Estimated by a model fitted to DFT

ML-HSE06 gives the (B<sub>In</sub> + Hf<sub>In</sub>) complex in zinc-blende InP (No. 216) a binding energy of the complex (positive = bound) for (B<sub>In</sub>-Hf<sub>In</sub>)<sup>•</sup> from B<sub>In</sub><sup>×</sup> + Hf<sub>In</sub><sup>•</sup> of -0.01 eV.
ML-predicted HSE06 predicts that Al on Ti's site next to Ge on Sr's site in tetragonal SrTiO3 (I4/mcm) has a binding energy of the complex (positive = bound) for (Al<sub>Ti</sub>-Ge<sub>Sr</sub>)<sup>•</sup> from Al<sub>Ti</sub>′ + Ge<sub>Sr</sub><sup>••</sup> of 0.2 eV.